{"compound": "W64Ni19Ta17 glass", "method": "ML-r2SCAN", "remark": "a learned potential made the glass", "formation energy [eV/atom]": 0.3}
{"compound": "La2O3-doped Nb2O5 glass (4 mol% La2O3)", "method": "ML-r²SCAN+rVV10", "remark": "a learned potential made the glass", "formation energy [eV/atom]": -2.9}